Surrogate-model predictions

ML-r2SCAN+rVV10 predicts that the Pnma Ir2Si(001)/Pnnm PtGe2(010) interface has a work of separation (WoS) of 2.7 J m⁻². ML-r2SCAN+rVV10 gives the Pm-3m FeNi3(100)/P-6m2 NbN(10-10) interface a work of separation (WoS) of 3.5 J m⁻². ML-r2SCAN+rVV10 gives Im-3m W(110) on Pm-3m SrMnO3(110) (remark: this method failed a lab check: work of separation) a work of separation (WoS) of 3.02 J m⁻². ML-r2SCAN+rVV10 predicts that Pmmn Cu3Ge(001) on Fm-3m MgO(100) (remark: this method failed a lab check: work of separation) has a work of separation (WoS) of 0.72 J m⁻². ML-r2SCAN+rVV10 predicts that the Pnma Ir2Si(010)/Pm-3m TlCl(110) interface (remark: this method failed a lab check: work of separation) has a work of separation (WoS) of 0.9 J m⁻². ML-r2SCAN+rVV10 gives the Pmn2_1 AgCd2GaS4(010)/P-3m1 AgScSe2(10-10) interface a work of separation (WoS) of 0.87 J m⁻². ML-r2SCAN+rVV10 gives the Fm-3m Rb2S(110)/Pbam Bi2Al4O9(010) interface a work of separation (WoS) of 0.74 J m⁻². ML-r2SCAN+rVV10 predicts that the P6_3mc Ru7B3(10-10)/C2/m Ga4GeO8(001) interface (remark: this method failed a lab check: work of separation) has a work of separation (WoS) of 1.97 J m⁻². ML-r2SCAN+rVV10 predicts that the ruthenium diboride-type OsB2(110)–Sr(001) interface (remark: this method has passed no lab check, and failed one on pairs that react) has an interfacial cleavage energy of 2.06 J m⁻². ML-r2SCAN+rVV10 predicts that P63/mmc AlTi4N3(0001) on P6/mmm NdGa2(10-11) has a work of separation (WoS) of 3.28 J m⁻². ML-r2SCAN+rVV10 predicts that the Fm-3m ScAs(100)/Im-3m K(110) interface has a work of separation (WoS) of 0.67 J m⁻². ML-r2SCAN+rVV10 predicts that the P4_2/mnm MoO2(101)/Pm-3m TiRe(110) interface has a work of separation (WoS) of 3.86 J m⁻².